These calculated values have been blurred a little, so none is exact

1. m-hafnium(IV) oxide, substitutional W on the Hf site neighboring substitutional C on the O site: approximate DFT-HSE06 (remark: C_O–W_Hf(+5) has rearranged away from the named sites; the host may rearrange around C_O–W_Hf(+4); C_O–W_Hf can rearrange into a lower defect) ε(5+/4+) − Ev 2.53 eV
2. wurtzite gallium mononitride, N interstitial neighboring substitutional S on the N site: approximate DFT-HSE06 E_bind (neutral pair from neutral constituents, positive if bound) 1.02 eV